Estimated by a model fitted to DFT

wurtzite GaN (P63mc), Ge on Ga's site next to Nb on Ga's site; surrogate hybrid DFT (HSE06) (remark: shallow levels aren't counted); transition level above valence band (+2/+1) 2.23 eV